Surrogate-model predictions

Compound  Symmetry  Case  Theory  Result
C  Fd-3m, no. 227  copper–cobalt defect pair (Cuᵢ–Coᵢ)  ML-hybrid DFT (HSE06)  binding energy (positive if they attract) (Co_i(+1) + Cu_i(+1) → Co_i–Cu_i(+2)) -0.77 eV
α-Al2O3  R-3c  As on Al's site next to a vacancy of Al  ML-hybrid DFT (HSE06)  binding energy (positive if they attract) (As_Al(+2) + v_Al(+1) → As_Al–v_Al(+3)) -0.03 eV
h-BN  -  nickel–aluminum defect pair (Niᵢ–Al_B)  surrogate hybrid DFT (HSE06)  binding energy (positive if they attract) (between neutral defects) 0.9 eV
ferroelectric orthorhombic HfO₂  -  copper–silicon defect pair (Cuᵢ–Si_Hf)  ML-hybrid DFT (HSE06)  binding energy (positive if they attract) (Fermi level at the conduction band's bottom) -0.6 eV
beta-Ga₂O₃  C2/m, no. 12  fluorine–germanium defect pair (Fᵢ–Ge_Ga)  ML-estimated hybrid DFT (HSE06)  binding energy (positive if they attract) (Fermi level at the host's own trapped hole's level) -0.4 eV
diamond cubic Si  Fd-3m  interstitial Cl next to interstitial Cu  ML-predicted hybrid DFT (HSE06)  binding energy (positive if they attract) (Cl_i(+1) + Cu_i(+1) → Cl_i–Cu_i(+2)) -0.06 eV
4H-SiC  P6₃mc, no. 186  iron–sulfur defect pair (Feᵢ–S_C)  estimated hybrid DFT (HSE06)  binding energy (positive if they attract) (S_C(+1) + Fe_i(0) → S_C–Fe_i(+1)) 0.36 eV
zinc-blende GaAs  F-43m  Ga on As's site next to interstitial F  ML-estimated hybrid DFT (HSE06)  binding energy (positive if they attract) (between neutral defects) 1.08 eV
GaN  -  manganese–silicon defect pair (Mnᵢ–Si_Ga)  ML-predicted hybrid DFT (HSE06)  binding energy (positive if they attract) (Fermi level at mid-gap) -0.4 eV
ZnO  -  nitrogen–titanium defect pair (Nᵢ–Ti_Zn)  ML-estimated hybrid DFT (HSE06)  binding energy (positive if they attract) (Ti_Zn(+2) + N_i(0) → Ti_Zn–N_i(+2)) 0.45 eV
β-Si3N4  P63/m  Br on N's site next to Si on N's site  ML-predicted hybrid DFT (HSE06)  binding energy (positive if they attract) (between neutral defects) 1.54 eV
monoclinic ZrO₂  P2₁/c, no. 14  strontium–boron defect pair (Sr_Zr–B_Zr)  ML-predicted hybrid DFT (HSE06)  binding energy (positive if they attract) (B_Zr(-1) + Sr_Zr(0) → B_Zr–Sr_Zr(-1)) 1.94 eV